Machine-learning estimates, not calculations

1. β-Ga2O3 [C2/m], Mn on Ga's site next to Sr on Ga's site: ML-predicted HSE06 binding energy (positive if they attract) (Mn_Ga(+1) + Sr_Ga(-1) → Mn_Ga–Sr_Ga(0)) 0.62 eV